| Compound | Symmetry | Theory | Below-gap reflectance |
|---|---|---|---|
| CaCuO8S2 | C2/m, #12 | ML-hybrid DFT (HSE06) | 0.060 |